Formula	Space group	Functional	(ρλ)_max (worst transport axis) [×10⁻¹⁶ Ω m²]
orthorhombic Y6Pd2Al	#71	ML-r²SCAN	47.2
orthorhombic La2InAl5	#38	ML-r²SCAN	35.6
orthorhombic CeHf2In7	#71	ML-r²SCAN	32.8
Ti8BAs3	P-1	ML-r²SCAN	41.6